Estimates, from a fitted model

Does anyone have the ML-estimated E_g of KSmP2S6 handy?
It's 2.98 eV.